Estimates for ideal, clean interfaces

YB<sub>6</sub> (110) (Pm-3m)/V<sub>5</sub>Si<sub>3</sub> (110) (I4/mcm) / ML-estimated r2SCAN+rVV10 / interfacial work of separation 4.26 J m⁻²
PdTe (10-10) (P6<sub>3</sub>/mmc)/SrZnO<sub>2</sub> (001) (Pnma) / ML-estimated r2SCAN+rVV10 (remark: this method failed a lab check: work of separation) / interfacial work of separation 0.66 J m⁻²
TiAl<sub>3</sub> (001) (I4/mmm)/YSe (100) (Fm-3m) / ML-estimated r2SCAN+rVV10 / interfacial work of separation 1.56 J m⁻²
Be (0001) (P6<sub>3</sub>/mmc)/Ni<sub>3</sub>C (01-12) (R-3c) / ML-estimated r2SCAN+rVV10 / interfacial work of separation 4.16 J m⁻²
LaMg<sub>3</sub> (100) (Fm-3m)/Mo<sub>3</sub>Si (100) (Pm-3n) / ML-estimated r2SCAN+rVV10 / interfacial work of separation 2.76 J m⁻²
In (001) (I4/mmm)/TaP (101) (I4<sub>1</sub>md) / ML-estimated r2SCAN+rVV10 / interfacial work of separation 1.94 J m⁻²
R3c Ag3AsS3(11-20) on P4/nmm BaHCl(001) / ML-estimated r2SCAN+rVV10 / interfacial work of separation 0.32 J m⁻²
VTc (110) (Pm-3m)/PbSe (111) (Fm-3m) / ML-estimated r2SCAN+rVV10 (remark: this method failed a lab check: work of separation) / interfacial work of separation 1.16 J m⁻²
Ti<sub>3</sub>Al (20-21) (P6<sub>3</sub>/mmc)/Ag (100) (Fm-3m) / ML-estimated r2SCAN+rVV10 / interfacial work of separation 2.87 J m⁻²
NbGa<sub>3</sub> (112) (I4/mmm)/Zn<sub>2</sub>SnO<sub>4</sub> (100) (Imma) [spinel (110)] / ML-estimated r2SCAN+rVV10 (remark: this method failed a lab check: work of separation) / interfacial work of separation 1.61 J m⁻²
LaZn (110) (Pm-3m)/Pd<sub>4</sub>S (100) (P-42<sub>1</sub>c) / ML-estimated r2SCAN+rVV10 / interfacial work of separation 3.56 J m⁻²
I4/mmm Y2BiO2(001) on P212121 ZnO2H2(001) / ML-estimated r2SCAN+rVV10 (remark: this method failed a lab check: work of separation) / interfacial work of separation 2.01 J m⁻²
CuPd (110) deposited on NiSi<sub>2</sub> (110) (fluorite structure) / ML-estimated r2SCAN+rVV10 (remark: this method has passed no lab check, and failed one on pairs that react) / interfacial work of separation 3.66 J m⁻²
P4/nmm SnO(001) on F-43m AlSb(100) / ML-estimated r2SCAN+rVV10 / interfacial work of separation 0.5 J m⁻²
P-3m1 Ta2C(0001) on Pbcm PbO(100) / ML-estimated r2SCAN+rVV10 (remark: this method failed a lab check: work of separation) / interfacial work of separation 1.05 J m⁻²
YPt<sub>2</sub> (100) (Fd-3m)/Cr<sub>5</sub>B<sub>3</sub> (001) (I4/mcm) / ML-estimated r2SCAN+rVV10 / interfacial work of separation 4.07 J m⁻²
Pm-3n Nb3Sn(110) on Pnma LaGaO3(001) / ML-estimated r2SCAN+rVV10 (remark: this method failed a lab check: work of separation) / interfacial work of separation 2.88 J m⁻²
Pnma P2O5(100) on R-3c AlF3(10-14) / ML-estimated r2SCAN+rVV10 / interfacial work of separation 0.84 J m⁻²
Cu<sub>3</sub>Al (021) (Pmmn)/BeO (10-10) (P6<sub>3</sub>mc) / ML-estimated r2SCAN+rVV10 (remark: this method failed a lab check: work of separation) / interfacial work of separation 1.38 J m⁻²
HfN (100) (Fm-3m)/V (100) (Im-3m) / ML-estimated r2SCAN+rVV10 / interfacial work of separation 3.31 J m⁻²
PrHg (111) (Pm-3m)/IrSi (101) (Pnma) / ML-estimated r2SCAN+rVV10 / interfacial work of separation 2.76 J m⁻²
Ta (110) (Im-3m)/HfPdSn (100) (F-43m) / ML-estimated r2SCAN+rVV10 (remark: this method failed a lab check: work of separation) / interfacial work of separation 3.08 J m⁻²
TaN (10-10) (P-62m)/Cu (111) (Fm-3m) / ML-estimated r2SCAN+rVV10 / interfacial work of separation 3.26 J m⁻²
Ti<sub>2</sub>O (0001) (P-3m1)/Hf<sub>2</sub>Te (001) (C2/m) / ML-estimated r2SCAN+rVV10 / interfacial work of separation 2.53 J m⁻²